Machine-learning estimates, not calculations

At the ML-estimated r2SCAN+rVV10 level, CuTe(001) on a WN(10-10) substrate shows an ideal work of separation of 0.49 J/m^2.
At the ML-estimated r2SCAN+rVV10 level, Pmn21 WTe2(001) on P63/mmc Zr2InN(0001) shows an ideal work of separation of 1.57 J/m^2.
At the ML-estimated r2SCAN+rVV10 level, CuAl2(110) on an In2Si2O7(110) substrate (remark: this method failed a lab check: work of separation) shows an ideal work of separation of 1.92 J/m^2.
At the ML-estimated r2SCAN+rVV10 level, MoC(10-10) on an YB4(110) substrate shows an ideal work of separation of 4.01 J/m^2.
At the ML-estimated r2SCAN+rVV10 level, TiB2(10-12) on a K3Bi(10-11) substrate (remark: this method failed a lab check: work of separation) shows an ideal work of separation of 1.41 J/m^2.
At the ML-estimated r2SCAN+rVV10 level, Fm-3m Ir(111) on Pnma Fe3C(010) shows an ideal work of separation of 5.82 J/m^2.
At the ML-estimated r2SCAN+rVV10 level, Pm-3m SrTl(110) on Pm-3m SrTiO3(110) (remark: this method failed a lab check: work of separation) shows an ideal work of separation of 1.64 J/m^2.
At the ML-estimated r2SCAN+rVV10 level, TmTl(111) on a V3S(101) substrate shows an ideal work of separation of 2.63 J/m^2.
According to ML-estimated r2SCAN+rVV10, Sr(10-10) on a ScTe(10-10) substrate has an ideal work of separation of 0.83 J/m^2.
At the ML-estimated r2SCAN+rVV10 level, Na(100) on a ScAl3(110) substrate shows an ideal work of separation of 0.89 J/m^2.
According to ML-estimated r2SCAN+rVV10, AuSn(0001) on a Ni(111) substrate has an ideal work of separation of 2.76 J/m^2.
According to ML-estimated r2SCAN+rVV10, NdMg2(111) on a NbBO4(100) substrate (remark: this method failed a lab check: work of separation) has an ideal work of separation of 2.57 J/m^2.
According to ML-estimated r2SCAN+rVV10, Ag(111) on a Mo5Ge3(101) substrate has an ideal work of separation of 2.31 J/m^2.
According to ML-estimated r2SCAN+rVV10, Ni(111) on Sn-ended Ti2SnC(0001) (211 MAX structure) (remark: this method has passed no lab check, and failed one on pairs that react) has an ideal work of separation of 3.44 J/m^2.
At the ML-estimated r2SCAN+rVV10 level, YIr2(111) on a GdAlO3(110) substrate (remark: this method failed a lab check: work of separation) shows an ideal work of separation of 2.23 J/m^2.
At the ML-estimated r2SCAN+rVV10 level, Os(10-11) on a SrSn(001) substrate shows an ideal work of separation of 2.47 J/m^2.